CaY2S4 (Pnma), H interstitial defect (H(i)), growth conditions giving the lowest defect formation energy
functional: ML-r2SCAN with HSE06 band edges
remark: further charges may be stable
defect formation enthalpy with the Fermi energy at midgap: 1.21 eV

Ni (Fm-3m), isolated Cr impurity
functional: ML-r²SCAN
enthalpy of solution from the pure element: 0.06 eV

SrNdAlO4 (Cmcm), (130) slab
functional: ML-RPBE
energy of oxygen adsorption with the revised Perdew–Burke–Ernzerhof (RPBE) functional: 1.60 eV

CdBe4TeS4 (I-4), (120) slab
functional: ML-r2SCAN+rVV10
ionization potential: 6.25 eV

Ca4AgAuN (Cmcm)
functional: ML-OFR2
estimated VBM–CBM gap: 0.00 eV

HfO2–Al2O3–ZrO2 glass (68.2 mol% HfO2, 13.6 mol% Al2O3, 18.2 mol% ZrO2)
functional: ML-r2SCAN with HSE06's shift
remark: a learned potential made the glass; this method failed a lab check
estimated optical band gap E_g from the Tauc plot: 5.43 eV

glassy Fe46Co36Al5B13 (at.%)
functional: ML-r²SCAN
remark: a learned potential made the glass; the modulus is about 15% above a fully relaxed glass's
Young's modulus: 163 GPa

FNi18CuIn41 (P4/mmm), (110) slab
functional: ML-RPBE
RPBE-calculated adsorption energy E_ads for CO: -1.40 eV

HgSb2 (Pna21), 300 K
functional: ML-r²SCAN
κ_L (isotopically pure): 0.82 W m⁻¹ K⁻¹

Ni3Cu3Al2 (Pmmm), Ni migration by the interstitial mechanism, path: the easiest
functional: ML-r2SCAN on a learned potential's paths
E_m: 0.38 eV

NaZr2Ti4Nb4N11 (P-3m1), (0001) slab
functional: ML-r²SCAN
oxygen adsorption energy calculated with the r²SCAN functional: 0.33 eV

β-In0.5Ga1.5O3/β-Al0.5Ga1.5O3 on β-Al0.75In0.5Ga0.75O3(010)
functional: an ML model of a dielectric-dependent hybrid+SOC
remark: this method failed a lab check
conduction band offset E_c(β-Al0.5Ga1.5O3) − E_c(β-In0.5Ga1.5O3): 0.84 eV

Cu2HgSiTe4 (Amm2)
functional: ML-G0W0 with spin-orbit coupling
estimated VBM–CBM gap: 0.51 eV

Ta3Nb2V4Si6 (P6222)
functional: ML-r²SCAN
bulk resistivity at room temperature: 78 micro-ohm cm

MnFeAg2 (Pmmm), (013) slab
functional: ML-r²SCAN
workfunction: 4.27 eV

Ba4LiSb3O12 (Im-3m), 300 K
functional: ML-r²SCAN
κ_L (isotopically pure): 3.3 W m⁻¹ K⁻¹

KNaMnAs2 (R-3m)
functional: ML-r²SCAN
shear modulus μ: 14.2 GPa

CaCrC2O6 (P1)
functional: ML-r2SCAN+U
hole mass: 21.3 m₀

FrBe4As3 (P312), Be migration by the interstitial mechanism, charge: 3, path: the easiest
functional: ML-r2SCAN on a learned potential's paths
E_m: 0.57 eV

P-3m1 HfTe2(0001) on P41212 TeO2(101)
functional: ML-r2SCAN+rVV10 with HSE06 band edges
remark: this method failed a lab check
Schottky barrier Φ_n: 2.07 eV

In0.9375Al0.0625As/AlAs0.1875Sb0.8125 on GaSb(001)
functional: ML-HSE06+SOC
remark: this method failed a lab check
valence band offset E_v(In0.9375Al0.0625As) − E_v(AlAs0.1875Sb0.8125): -0.13 eV

AgAuO3 (C2), (22-1) slab
functional: ML-r2SCAN+rVV10
ionization potential: 6.45 eV

R-3m thallium(I) oxide (0001)/P42/mnm iron(II) fluoride (101) stack
functional: ML-r2SCAN+rVV10 with HSE06 band edges
valence band offset E_v(Tl2O) − E_v(FeF2): 0.52 eV

Sm3VO7 (C2/m)
functional: ML-r²SCAN
incompressibility: 113 GPa

NaYTiO4 (Amm2), (111) slab
functional: ML-r²SCAN
energy of adsorption of CO (r²SCAN meta-GGA): -0.73 eV

Na6Nb5V5Ag4O30 (P1)
functional: ML-r2SCANh
electronic dielectric constant: 4.28

InGaP (31.25% In)/AlGaAs (43.75% Al) heterojunction on a (001) In0.25Al0.75P substrate
functional: ML-HSE06+SOC
remark: this method failed a lab check
conduction band offset E_c(Al0.4375Ga0.5625As) − E_c(In0.3125Ga0.6875P): 0.01 eV

Nd(HF)(YF4)2F (P21/m), H migration by the vacancy mechanism, charge: 1, path: the easiest
functional: ML-HSE06 on a learned potential's paths
E_m: 1.25 eV

Sc2GeO5 (C2/c)
functional: ML-r²SCAN
direction-averaged phonon thermal conductivity of the isotopically pure crystal at 300 K from the Boltzmann transport equation with r2SCAN: 8.9 W m⁻¹ K⁻¹

LiCu2ZnTe4 (I-42m)
functional: ML-r2SCAN+rVV10
estimated VBM–CBM gap: 0.00 eV

AuSn3Te2 (I4/mmm)
functional: ML-r2SCAN+rVV10
formation energy from the elements: -0.15 eV atom⁻¹

TiMoAs2 (P-3m1), (01-12) slab
functional: ML-r²SCAN
workfunction: 4.47 eV